Ba4Si2O7F2 [P21/c], at 300 K
functional: ML-r2SCAN meta-GGA
thermal diffusivity of the lattice: 0.45 mm²/s

BaMgF4(010) deposited on AlInN2(010) [wurtzite (10-10)], coincidence cell 3
functional: ML-r2SCAN+rVV10
interface dipole: -0.64 eV